Rough figures, taken from calculations and perturbed at random

silicon, Pt-on-Si substitution next to one O atom in an interstitial position
functional: approximate HSE06
binding energy of the complex formed via Pt_Si(0) + O_i(0) → Pt_Si–O_i(0): 0.33 eV

HfO2 (Pca21), nearest-neighbor pair of a La atom occupying a Hf site and C substituting for O
functional: approximate HSE06
complex binding energy for total charge 0: 0.58 eV